Approximate values from a learned model for known or invented materials.

ML-r2SCAN run on Fe1 Ge2 (No. 64), paired Ge-on-Fe and Fe-on-Ge antisites, charge: 0 finished: energy required to interchange two atoms on nearby lattice sites = 2.4 eV
ML-r2SCAN+rVV10 run on Mg1 Na1 P1(010) surface (No. 64) finished: valence band maximum below the vacuum level = 3.3 eV
ML-r2SCAN+rVV10 run on Pmmn Cu3Ge(001) on Fm-3m YN(100) (remark: this method failed a lab check) finished: work of separation (WoS) = 1.4 J m-2
ML-r2SCAN with HSE06's shift run on amorphous 66.7SiO2–30Y2O3–3.3La2O3 (mol%) (remark: a learned potential made the glass; this method failed a lab check) finished: predicted Eg (Tauc) = 6.3 eV
ML-r2SCAN run on GaSb(001)/TaAl3 interface finished: specific interfacial energy = 1.3 J m-2
ML-r2SCAN run on MgCO3 (P-1), (001) surface finished: valence band maximum below the vacuum level = 7.2 eV
ML-r2SCAN+rVV10 run on Cd3 In4 Mg3 S4 Te8 (No. 19) finished: predicted energy band gap = 1.4 eV
ML-r2SCAN run on At1 Lu1 Pb1 Pd4 (No. 123) finished: formation energy from the elements = -0.6 eV per atom
ML-r2SCAN+rVV10 with HSE06 band edges run on tetragonal AgGaS2(101) covered by α-Ti3SiC2(10-12) (remark: this method failed a lab check) finished: electron Schottky barrier = 0.7 eV
ML-r2SCAN+rVV10 run on Mg1 Mn1 Te2 (No. 115) finished: electron band mass = 1.8 mₑ
ML-r2SCAN run on As2 Ti3 Zr1 (No. 107) finished: incompressibility = 143 GPa
ML-r2SCAN run on Ca1 Si4 Sr1 (No. 164) finished: plasma frequency = 2.7 eV
ML-r2SCAN run on As1 P1 Sn1 Zn1 (No. 24), at 300 K finished: isotopically pure κph = 24 W m-1 K-1
ML-r2SCAN with HSE06's shift run on amorphous Si20Ge8Te72 (remark: a learned potential made the glass; this method failed a lab check) finished: predicted Eg (Tauc) = 0.9 eV
ML-r2SCAN+rVV10 run on F2 N4 Pt1 S1 Si2 (No. 8) finished: formation energy from the elements = -1.3 eV per atom
ML-LDA run on HfSbTe (P4/nmm), (001) surface finished: surface formation energy = 0.3 J m-2